{"formula": "tetragonal MnAu9In2", "sg": "P4/mmm, no. 123", "case": "neutral manganese-site vacancy, Mn-rich", "xc": "ML-r²SCAN", "change in net magnetic moment [μB]": -0.59}
{"formula": "orthorhombic octasulfur monoxide", "sg": "Pca21, no. 29", "case": "neutral sulfur-site vacancy, S-rich", "xc": "ML-r²SCAN+rVV10", "change in net magnetic moment [μB]": 0.00}